Estimates, from a fitted model

# ML-estimated thermal conductivity [W/(m K)]
Sr2SiAgO4F is 1.35
Mg-Ni-Sn compound Mg8NiSn3 is 27.1
tantalum chromium platinum oxide Ta4Cr2PtO17 is 3.46
K3Sb9In13As5 is 1.14
Er5Si1.6Ge0.4Sb2 is 1.87
orthorhombic BiCuTeCl2 (Cmcm, no. 63) is 0.69
zinc magnesium selenide Zn0.9Mg0.1Se is 5.3
mercury nickel antimonide HgNiSb is 37.8
sodium vanadium copper oxide Na2V2CuO7 is 2.30
Zr1.12Ir0.9506Pt0.0294Sb0.9 is 7.6
Ni-Pd-Pt compound Ni0.96Pd0.04Pt2 is 72
SbOsPd is 10.2
CeORuTe2 is 1.44
barium lanthanum fluoride Ba0.1La0.001F2.9 is 1.55
NaGaW2O8 is 2.42
MgBaSiO4 is 2.15
EuLaSe2O is 1.65
Rb2K2Lu10O17 is 2.33
zinc mercury selenide Zn0.6Hg0.4Se is 1.08
FeSi2HO6 is 5.8
LiY0.4Lu0.6F4 is 4.11
strontium cadmium fluoride Sr0.35Cd0.65F2 is 2.08
BaPbS3 is 0.77